{"compound": "β-(Al0.375Ga0.625)2O3/β-(Al0.625Ga0.375)2O3 heterostructure, pseudomorphic on β-Ga2O3(001)", "method": "an ML model of a dielectric-dependent hybrid + SOC", "remark": "this method failed a lab check", "electron barrier from the first layer into the second [eV]": 0.46}